Surrogate-model predictions

1. o-HfO2 (Pca21), B substituting for Hf paired with one Sc atom in place of a host Hf atom at nearest-neighbour distance: estimated HSE06 binding energy of the pair in charge state 0 0.96 eV
2. corundum (Al2O3), Fe occupying one Al site as a nearest neighbour of Be at a site normally held by Al: ML-estimated HSE06 association energy for Be_Al(0) + Fe_Al(+1) → Be_Al–Fe_Al(+1) 0.69 eV
3. hexagonal BN, Fe at a site normally held by B and Ni at an interstitial site side by side: ML-estimated HSE06 binding energy with pair and constituents neutral 1.72 eV
4. 4H-SiC, B_C-Ba_C pair: ML-HSE06 pair binding energy for a Fermi level at the conduction band's bottom -0.66 eV
5. wurtzite AlN, Li on Al's site next to Nb on Al's site: ML-predicted HSE06 complex binding energy for total charge -2 0.29 eV
6. diamond cubic Si, In on a lattice site neighboring the vanadium interstitial: ML-DFT-HSE06 complex binding energy for E_F at the CBM (energy released on pairing) 0.53 eV